Machine-learning estimates, not calculations

the Co(0001)/TiAl-terminated Ti3AlN(001) (antiperovskite type) interface was studied in ML-predicted r2SCAN+rVV10 (remark: this method has passed no lab check, and failed one on pairs that react), where its work of separation W_sep equals 3.7 J/m2.

the Pt(001)/Mo2C(111) (ζ-Fe2N type) interface was studied in ML-predicted r2SCAN+rVV10 (remark: this method has passed no lab check, and failed one on pairs that react), where its work of separation W_sep equals 4.5 J/m2.

Pm-3n V3Sb(110) on R-3m B(11-20) was studied in ML-predicted r2SCAN+rVV10 (remark: this method failed a lab check: work of separation), where its work of separation W_sep equals 5.2 J/m2.

BaAg2(011) [Imma] grown on Sc2C(10-10) [P-3m1] was studied in ML-predicted r2SCAN+rVV10, where its work of separation W_sep equals 1.5 J/m2.